| Compound | Functional | Remark | Result |
|---|---|---|---|
| interface between CuIr and Al₂O₃ | ML-DFT-r2SCAN | a learned potential made the glass; this method failed a lab check | Φm,eff 4.44 eV |
| amorphous 19.8Al₂O₃-28.7TiO₂-26.3ZrO₂-25.1SiO₂ (mol%) | ML-r²SCAN+rVV10 | a learned potential made the glass | formation energy -3.27 eV per atom |